# Values estimated by a neural network (not calculations)

[ML-r2SCAN+rVV10 with HSE06 band edges] P21/c La2Si2O7(011)/Pnma LaGaO3(110) heterostructure: valence band offset of La2Si2O7 with respect to LaGaO3 = 0.14 eV